Estimates, from a fitted model

Columns: ML-estimated Debye characteristic temperature [K]; ML-estimated bulk modulus [GPa]
MgV2C [P63/mmc] 587, 150
Pt₂Ni 297, 250
tetragonal RbNiN₂ [#131] 261, 41
MnPd₂ 306, 140
Rb₆Gd 65.1, 3.2
Ho4CoBe14 519, 100
Cd₂Bi₂O 135, 51
LaTmSi 249, 61
AlO 656, 130
InSn₄ 148, 47
Hf₀.₉Ta₀.₁ 192, 110
CoCu₄Se 267, 110
Ca₃Zn₂SiP₂H₄O₁₄ 499, 80
EuFe1.92Co0.08As2 241, 44
Y₅(GeSn)₂ 287, 70
RbRuON 244, 49
Ca5Cd4Sb6 226, 42
LaAl₄Si₂Pt 400, 110
TaTe₅N 159, 37
Cu(AsF6)2 230, 17
MoSi₂Pd₅ 302, 190
CaMg 324, 26
Cu4Rh3 377, 180
LuRh₂Cl₄ 191, 39